Within an ML model of a dielectric-dependent hybrid + SOC, the SrSnO$_3$/PbSn$_{0.25}$Zr$_{0.75}$O$_3$ heterojunction, (001) orientation, at the in-plane lattice constant of CaZrO$_3$ (remark: this method failed a lab check) is found to have a conduction-band offset (second layer minus the first layer) of 0.2 eV. Ta$_2$BaO$_6$(21$\bar{3}$1) surface in P$\bar{3}$1m (from the bulk band edges) was studied in ML-r2SCAN, where its E$_{vac}$ − E$_{VBM}$ equals 7.4 eV. Within ML-r2SCAN+rVV10, a-Te<sub>19</sub>Hf<sub>14.3</sub>O<sub>66.7</sub> (remark: a learned potential made the glass) is found to have a formation energy per atom of -2.2 eV per atom. Ba2Ni(GaO3)2 in C2/m (at 300 K) was studied in ML-r2SCAN+U, where its κ$_L$ (isotopically pure) equals 3.0 W m-1 K-1. Cr as a dilute alloying solute in Sn in I4$_1$/amd was studied in ML-r2SCAN, where its solution energy E$_{sol}$ (elemental solute reference) equals 1.0 eV. the β-Al$_{0.5}$In$_{0.25}$Ga$_{1.25}$O$_3$/β-Ga$_{1.25}$Al$_{0.75}$O$_3$ heterojunction, (010) orientation, at the in-plane lattice constant of β-Al$_{1.5}$Ga$_{0.5}$O$_3$ was studied in an ML model of a dielectric-dependent hybrid + SOC (remark: this method failed a lab check), where its valence-band offset (first layer minus the second layer) equals 0.2 eV. GaPtLa in P2/c was studied in ML-r2SCAN, where its room-temperature resistivity equals 75 micro-ohm cm. Within ML-r2SCAN+rVV10, AlBe$_3$Ni$_4$ in P4/mmm is found to have a shear modulus of elasticity of 98 GPa. the hexagonal BN(0001)/Er$_2$O$_2$Se(0001) heterointerface was studied in ML-r2SCAN+rVV10 with HSE06 band edges (remark: 4f levels left out), where its valence-band offset (film minus the substrate) equals -2.0 eV. the Pt(100)/MgO(100) contact, fit 2 was studied in ML-r2SCAN+rVV10 with HSE06 band edges (remark: this method failed a lab check), where its E$_c$ − E$_F$ at the interface equals 4.2 eV. monolayer α-In2Se3 (tetrahedral In down) on Ti2CCl2 was studied in ML-r2SCAN+rVV10, where its unrelaxed separation energy per unit area equals 0.2 J m-2. Within ML-r2SCAN, TaTi$_2$HfN$_4$(001) surface in P2/m is found to have a vacuum work function of 3.0 eV. GeAs$_2$O$_5$ in Pnma was studied in ML-HSE06, where its estimated band gap equals 4.2 eV. Within ML-r2SCAN with HSE06 band edges, Y$_\text{i}$ in Y$_7$AcO$_{12}$ in C2/c (at the defect's most favorable μ limit) (remark: further charges may be stable) is found to have a formation energy (E$_F$ = E$_g$/2) of -0.1 eV. La3Cu3Sb4 in I-43d was studied in ML-r2SCAN+rVV10, where its valence-band hole effective mass equals 1.0 m_0. Within ML-r2SCAN, K$_3$Nb$_3$O$_{12}$B$_2$ in P31m is found to have a high-frequency dielectric constant ε$_∞$ of 4.1. Within ML-r2SCAN+rVV10, Pd(001) on Ti2N(101) (anti-rutile structure) (remark: this method failed a lab check) is found to have a work of interfacial separation per unit area of 4.2 J m-2. Rh3Se8 on 4H-SiC(000-1) was studied in ML-r2SCAN with HSE06 band edges (remark: this method failed a lab check), where its E$_c$ − E$_F$ at the interface equals 1.8 eV. a-Te$_{0.53}$P$_{0.19}$Ga$_{0.17}$Se$_{0.11}$ was studied in ML-r2SCAN+rVV10 (remark: a learned potential made the glass), where its ρ equals 5.0 g cm⁻³. Within ML-r2SCAN+rVV10 with HSE06 band edges, Pnnm FeAs2(010) on P42/mnm TiO2(110) is found to have a valence-band offset (film minus the substrate) of 2.0 eV. MoS$_2$ monolayer supported on Tl(10$\bar{1}$0) was studied in ML-r2SCAN+rVV10, where its unrelaxed separation energy per unit area equals 0.5 J m-2. Ho6Ge2H in I4/mmm was studied in ML-r2SCAN, where its shear modulus of elasticity equals 40 GPa. Within ML-r2SCAN+rVV10, NbAcO$_4$(010) surface in P2$_1$/c is found to have an E$_{vac}$ − E$_{VBM}$ of 6.7 eV. the ZnGa$_2$O$_4$(100)/CdSnP$_2$(100) heterointerface was studied in ML-r2SCAN+rVV10 with HSE06 band edges, where its valence-band offset (film minus the substrate) equals -2.9 eV.